Rough figures, taken from calculations and perturbed at random

baddeleyite (ZrO2), complex of Si at a site normally held by Zr and one Ca atom in place of a host Zr atom at nearest-neighbour separation / approximate HSE06 (remark: the host may rearrange around Ca_Zr–Si_Zr(0)) / energy of the 0/-2 transition above the valence band top 1.66 eV
Hf0.5Zr0.5O2 in hafnia's polar orthorhombic form, with Hf and Zr in alternate (001) planes, nearest-neighbour pair of Sr on the Hf sublattice and F at a site normally held by O / approximate HSE06 / -1/-3 thermodynamic level (from VBM) 5.51 eV